Surrogate-model predictions

At the ML-estimated HSE06 level, an extra, interstitial carbon atom beside tantalum at a hafnium site in monoclinic HfO2 (space group P21/c) shows a pair binding energy (Ta_Hf(+1) + C_i(0) → Ta_Hf–C_i(+1)) of 0.36 eV.
According to estimated HSE06, substitutional O on the S site as a nearest neighbour of La on the Zn sublattice in zinc-blende ZnS (space group F-43m) has a binding energy at E_F = the conduction band's bottom of 0.66 eV.
At the ML-estimated HSE06 level, Ca on Si's site next to Zr on Si's site in α-quartz SiO2 (space group P3221) shows a pair binding energy (Ca_Si(+1) + Zr_Si(0) → Ca_Si–Zr_Si(+1)) of 0.68 eV.
At the estimated HSE06 level, a Be atom occupying a Ga site next to interstitial Ga in wurtzite GaN shows a binding energy of the pair in charge state +2 of 4.18 eV.
At the ML-HSE06 level, P on N's site next to a vacancy of N in wurtzite AlN shows an energy gain upon P_N(+1) + v_N(+2) → P_N–v_N(+3) of 0.45 eV.
At the ML-predicted HSE06 level, the P_Zn-Sn_Zn pair in wurtzite ZnO (remark: shallow levels aren't counted) shows a depth of the +3/+2 level below the CBM of 0.57 eV.
According to ML-predicted HSE06, interstitial vanadium (V, which isn't a vacancy) next to interstitial vanadium (V, which isn't a vacancy) in diamond cubic Si (space group Fd-3m) has a pairing energy (energy cost of separating the pair) for vanadium$_{\mathrm{i}}^{+}$ + vanadium$_{\mathrm{i}}^{+}$ -> (vanadium$_{\mathrm{i}}$-vanadium$_{\mathrm{i}}$)$^{2+}$ of 0.7 eV.
According to ML-predicted HSE06, Be on Mg's site next to Sc on Mg's site in periclase (MgO) (remark: shallow levels aren't counted) has a +1/0 level, VBM-referenced of 5.82 eV.
According to ML-predicted HSE06, B substituting for C next to Cl in place of one Si atom in 4H-SiC has a binding energy (Fermi level at the conduction band's bottom) of 0.67 eV.
At the ML-HSE06 level, Mg on the Ge site paired with S substituting for O in quartz-type GeO2 shows a charge-conserving binding energy for Mg_Ge(+1) + S_O(+2) → Mg_Ge–S_O(+3) of 4.83 eV.
According to estimated HSE06, the +3 state of the Nb interstitial in bixbyite In2O3 has a migration enthalpy of 1.69 eV.
At the ML-HSE06 level, the Li_Al-Si_Al complex in α-Al2O3 (remark: shallow levels aren't counted) shows a position of the +2/+1 level above the VBM of 0.41 eV.
At the surrogate HSE06 level, the Al_Hf-Zn_Hf pair in HfZrO4 (space group Pc) (an ordered alloy) shows a binding energy when E_F lies at the conduction band's bottom of 0 eV.
At the ML-r2SCAN level, diffusing Sb interstitials with charge -1 in C (space group Fd-3m) (diamond-cubic) shows a diffusion barrier of 5.99 eV.
At the ML-estimated r2SCAN level, the -1 state of C(i) in GaAs (zinc-blende) shows a hopping barrier for long-range diffusion of 0.89 eV.
According to ML-r2SCAN, the Sn interstitial in the +2 charge state in ZrO2 (tetragonal) has a migration energy of 1.76 eV.
At the estimated HSE06 level, the Si_Ga-Si_O complex in β-Ga2O3 (remark: shallow levels aren't counted) shows a +1/0 level relative to the VBM of 3.12 eV.
At the surrogate HSE06 level, one H atom in an interstitial position directly beside Si substituting for Mo in molybdenite (MoS2) (space group P63/mmc) shows a binding energy with the Fermi level at the valence band's top of 0.8 eV.
At the surrogate HSE06 level, O on Si's site next to interstitial Mn in Si2N2O (space group Cmc21) (remark: shallow levels aren't counted) shows a transition level above valence band (0/-1) of 3.5 eV.
According to ML-estimated HSE06, vacancy-mediated Lu_Ga (V_Ga partner), q = +3 in zinc-blende GaSb has a migration barrier of 1.88 eV.
According to surrogate HSE06, a complex of a vacancy left by a missing La atom and a single Mg atom replacing La at nearest-neighbour separation in hexagonal La2O3 (remark: shallow levels aren't counted) has a charge transition level (-2/-4) below the conduction band minimum of 3.48 eV.
According to ML-HSE06, a Li interstitial beside substitutional Mg on the Ce sublattice in ceria (CeO2) has a neutral complex dissociation energy of 3.28 eV.
At the surrogate HSE06 level, the Sn_Si-Be_i pair in zinc-blende SiGe (an ordered alloy) shows a stabilization energy of the pair in Sn_Si(0) + Be_i(+2) → Sn_Si–Be_i(+2) of 0.09 eV.
At the ML-estimated HSE06 level, an extra H atom between lattice sites and a single Se atom replacing N side by side in cubic BN shows a charge-conserving binding energy for Se_N(+1) + H_i(-1) → Se_N–H_i(0) of 1.47 eV.